Read every value below as a machine-learned estimate of what the stated method would give, not as a calculation or measurement. Some random noise has been added.

Property: work of separation; system: an overlayer of Cu(111) on B-terminated ZrB₂(0001) with Cl at 3.3 atoms per nm² at the buried interface (remark: this method has passed no lab check, and failed one on pairs that react); estimated r²SCAN+rVV10 value: about 2.3 J/m2.
Estimated relaxed separation work (lower of the values for leaving the impurity on the film or on the substrate) for Al₃Sc(111) on rock salt-type TaN(001) with 7.6e14 atoms/cm² of H between them (remark: this method has passed no lab check, and failed one on pairs that react) (estimated r²SCAN+rVV10): 1.85 J/m2.
The relaxed work of separation (impurity left on the energetically preferred surface) that estimated r²SCAN+rVV10 assigns to TiN(001) bonded to corundum-type Al₂O₃(0001) with Cl at 11.2 atoms per nm² in between (remark: this method failed a lab check: a work of adhesion's change between two substrates) is 0.7 J/m2.
Applied to a film of CuAu(101) on tetragonal zirconia-type HfO₂(101) with 4.5 O atoms per square nanometre at the interface (remark: this method failed a lab check: a work of adhesion's change between two substrates), estimated r²SCAN+rVV10 gives the relaxed separation energy per unit area as 1.25 J/m2.
Estimated relaxed separation work for Pb(111)/B-terminated VB₂(0001) with O at 1.14 monolayer coverage between film and substrate (remark: this method has passed no lab check, and failed one on pairs that react) (estimated r²SCAN+rVV10): about 1.33 J/m2.
In the estimated DFT-r2SCAN description of the interface between Cd(0001) and CaO(110) containing O at 0.93 monolayer coverage (remark: not checked against measurements), the relaxed adhesion energy (work per area to split the interface, minimized over which surface keeps the impurity) is 0.64 J/m2.
